Estimates from a network trained on simulations for known or invented materials.

ML-DFT-r2SCAN run on Ti3Pt5 on Si(001) finished: interface energy = 0.5 J/m²
ML-r2SCAN+rVV10 run on hexagonal InSb (space group P63mc), neutral vacancy on the antimony sublattice (VSb), Sb-rich regime finished: formation energy = 2.6 eV